Machine-learning estimates, not calculations

Task: estimate the surrogate r2SCAN+rVV10 result for Mo5Si3 (101) [I4/mcm] on a Hf2Ge (112) [I4/mcm] substrate.
Answer: work of separation 4.2 J/m²

Q: What does surrogate r2SCAN+rVV10 give for GeTe (100) [Fm-3m] on a GaS (0001) [P63/mmc] substrate?
A: The work of separation is 0.3 J/m².